# Values estimated by a neural network (not simulated directly)

Formula, Symmetry, Functional, Predicted bandgap energy [eV]
C9H13NO6S, P21, ML-r2SCAN+rVV10, 4.49